{"formula": "amorphous 77.6Ga2O3-9.3In2O3-13.1GeO2 (mol%)", "xc": "ML-r2SCAN+rVV10", "remark": "a learned potential made the glass", "Young's modulus E [GPa]": 115}
{"formula": "amorphous As27Sb15Se47S11", "xc": "ML-r2SCAN+D3", "remark": "a learned potential made the glass", "formation energy [eV/atom]": -0.08}
{"formula": "Mo3P/3C-SiC(001) contact", "xc": "ML-r2SCAN with HSE06 band edges", "remark": "this method failed a lab check", "n-type barrier height [eV]": 0.50}
{"formula": "amorphous Si73Ti27 oxide", "xc": "ML-r2SCAN+rVV10", "remark": "a learned potential made the glass", "formation energy [eV/atom]": -3.04}